Estimated by a model fitted to DFT

Ta2Te3(20-1) (C2/m)/Co2MnGa(110) (Fm-3m) / ML-r2SCAN+rVV10 / work of separation 1.12 J/m2
TmTl(111) (Pm-3m)/MoO3(100) (Pnma) / ML-r2SCAN+rVV10 (remark: this method failed a lab check: work of separation) / work of separation 3.31 J/m2
TiRu(100) (Pm-3m)/SrMg(100) (Pm-3m) / ML-r2SCAN+rVV10 / work of separation 3.24 J/m2
Co2MnGe(110) (Fm-3m)/Ir(110) (Fm-3m) / ML-r2SCAN+rVV10 / work of separation 5.09 J/m2
Co2MnAl(110) (Fm-3m)/ScSi(010) (Cmcm) / ML-r2SCAN+rVV10 / work of separation 3.04 J/m2
MnPt(110) (P4/mmm)/Na2O(110) (Fm-3m) / ML-r2SCAN+rVV10 (remark: this method failed a lab check: work of separation) / work of separation 1.88 J/m2
NbIr(110) (P4/mmm)/MoO2(100) (P42/mnm) / ML-r2SCAN+rVV10 / work of separation 2.95 J/m2
Pm-3m NdB6(111) on Pnma Li3PO4(100) / ML-r2SCAN+rVV10 (remark: this method failed a lab check: work of separation) / work of separation 0.74 J/m2
Sn(101) (I41/amd)/Fe2O3(10-11) (R-3c) / ML-r2SCAN+rVV10 (remark: this method failed a lab check: work of separation) / work of separation 1.19 J/m2
P63/mcm Sc5Ge3(10-10) on Pnma BiCuS2(001) / ML-r2SCAN+rVV10 (remark: this method failed a lab check: work of separation) / work of separation 3.12 J/m2
AgAuF4(101) (I4/mcm)/GeO2(110) (P42/mnm) / ML-r2SCAN+rVV10 / work of separation 0.85 J/m2
Cu2MgSiSe4(010) (Pmn21)/Nd2O3(0001) (P-3m1) / ML-r2SCAN+rVV10 / work of separation 0.72 J/m2
Fe(110) on CaTiO3(100) (orthorhombic perovskite structure) / ML-r2SCAN+rVV10 (remark: this method failed a lab check: a work of adhesion's change between two substrates) / work of separation 1.61 J/m2
P6222 TaGe2(0001) on Fm-3m ThSe(100) / ML-r2SCAN+rVV10 / work of separation 2.01 J/m2
TbTe(100) (Fm-3m)/CuAl(11-2) (C2/m) / ML-r2SCAN+rVV10 / work of separation 1.29 J/m2
Tc(0001) (P63/mmc)/K2SiF6(111) (Fm-3m) / ML-r2SCAN+rVV10 (remark: this method failed a lab check: work of separation) / work of separation 0.41 J/m2